Read every value below as a machine-learned estimate of what the stated method would give, not as a calculation or measurement. Some random noise has been added.

The association energy (energy released on pairing, with all species neutral) obtained with ML-predicted HSE06 for a single Ti atom replacing Si adjacent to an empty Si lattice site in Si is 3.0 eV.
In ML-predicted HSE06, the defect binding energy (pair and separate parts all uncharged, positive means bound) associated with a defect pair in Ge with the Ag_Ge substitutional defect next to an interstitial Al atom is 2.6 eV.
For reference, the ML-predicted HSE06 binding energy (cost of moving the two defects far apart, all species neutral) for the nearest-neighbour configuration of a single vacancy and one Ag atom in an interstitial position in Si is 3.6 eV.
Based on ML-predicted HSE06, the pair dissociation energy (energy needed to split the neutral pair into isolated neutral defects) for substitutional Bi and a single S interstitial in adjacent positions in the germanium lattice is estimated at 0.7 eV.
For reference, the ML-predicted HSE06 association energy (energy released on pairing, with all species neutral) for SiGe, ordered as zinc blende (the real alloy is random) with one Pt atom in place of a host Si atom sitting right next to the Ta-on-Si substitution is 1.6 eV.
For the pair stabilization energy (energy saved by combining two neutral defects into a neutral complex) for a single Fe atom replacing Ge paired with substitutional Nb at nearest-neighbour distance in germanium, the ML-predicted HSE06 value is 2.00 eV.
ML-predicted HSE06 binding energy (energy released when two neutral defects form a neutral pair) for the Y-on-Ge substitution next to Ca at a site normally held by Ge in Ge (Fd-3m): 2.8 eV.
The entry for an extra Pt atom between lattice sites held at the N2V complex in Si (remark: all defects neutral) records the ML-predicted HSE06 incremental interstitial binding energy as 3.3 eV.
